ML estimates for known or invented materials:

Q: What does ML-DFT (r2SCAN) give for tetragonal Fe3ScAl4 (P4/mmm, #123)?
A: The incompressibility K is 106 GPa.

Task: estimate the ML-DFT (r2SCAN) result for ScMg2GeN (Cmcm).
Answer: incompressibility K 92 GPa

Task: estimate the ML-DFT (r2SCAN) result for triclinic Ba2La2MgRu3S12 (P1, #1).
Answer: incompressibility K 63 GPa

Q: What does ML-DFT (r2SCAN) give for LaMg6Ag2 (P4/mmm)?
A: The incompressibility K is 48 GPa.

Q: What does ML-DFT (r2SCAN) give for monoclinic Sr3Pd2Sb4 (C2/m, #12)?
A: The incompressibility K is 50 GPa.

Q: What does ML-DFT (r2SCAN) give for hexagonal Mn4Zn9Ga3 (P63/mmc, #194)?
A: The incompressibility K is 88 GPa.

Task: estimate the ML-r2SCAN+rVV10 result for RbZnAlF6 (Pnma).
Answer: incompressibility K 54 GPa

Q: What does ML-DFT (r2SCAN) give for tetragonal TaTiGe (I4/mmm, #139)?
A: The incompressibility K is 172 GPa.

Q: What does ML-DFT (r2SCAN) give for tetragonal La2HfTe3P4 (P-4m2, #115)?
A: The incompressibility K is 61 GPa.

Task: estimate the ML-DFT (r2SCAN) result for monoclinic Mg2InGa8Cu8Ag (P2/m, #10).
Answer: incompressibility K 93 GPa

Task: estimate the ML-DFT (r2SCAN) result for orthorhombic Rh2GeAs (Pmc21, #26).
Answer: incompressibility K 174 GPa

Task: estimate the ML-DFT (r2SCAN) result for monoclinic Ba3In6CoNi5Sn3Pd3 (C2/m, #12).
Answer: incompressibility K 66 GPa

Q: What does ML-DFT (r2SCAN) give for CaCuNb4Zn2 (R-3m)?
A: The incompressibility K is 88 GPa.

Q: What does ML-r2SCAN+rVV10 give for monoclinic BaSe2 (C2/c, #15)?
A: The incompressibility K is 34 GPa.

Q: What does ML-r2SCAN+U give for monoclinic LiCdCoF6 (C2/c, #15)?
A: The incompressibility K is 73 GPa.

Task: estimate the ML-DFT (r2SCAN) result for orthorhombic BaMg4Sc2 (Cmmm, #65).
Answer: incompressibility K 32 GPa